Surrogate-model predictions for known or invented materials (not calculations):

Compound, Space group, Theory, Result
Ni2Sc6Ge, Immm, ML-DFT-r2SCAN, minimum plasma frequency 1.24 eV
In3Cs2, I4/mmm, ML-DFT-r2SCAN, phonon free energy Fph(298 K) -95 meV/atom